{"compound": "In₄Ba₅O₄S₇", "space_group": "Imm2", "method": "ML-r2SCAN+rVV10 and r2SCAN", "maximum longitudinal piezoelectric voltage coefficient g_33* [mV m/N]": 74}
{"compound": "Be₂SiON₂", "space_group": "C2", "method": "ML-r2SCAN", "maximum longitudinal piezoelectric voltage coefficient g_33* [mV m/N]": 8}
{"compound": "KNbGa2O6", "space_group": "Pmn21", "method": "ML-r2SCAN", "maximum longitudinal piezoelectric voltage coefficient g_33* [mV m/N]": 64}
{"compound": "LiH₄PO₈Se", "space_group": "P2₁", "method": "ML-r2SCAN+rVV10 and r2SCAN", "maximum longitudinal piezoelectric voltage coefficient g_33* [mV m/N]": 160}